Estimates from a network trained on simulations for real and hypothetical materials:

[ML-r2SCAN] S2Y4Zr (Cmcm, no. 63), (001) facet: work function = 3.19 eV
[ML-r2SCAN+rVV10] FeSe2 (Cmce), (021) surface: work function = 5.34 eV
[ML-r2SCAN] CrFe2Rh (I4/mmm, no. 139), (100) facet: work function = 4.40 eV
[ML-r2SCAN] Be2Ge2Sr (P4/nmm, no. 129), (100) facet: work function = 3.71 eV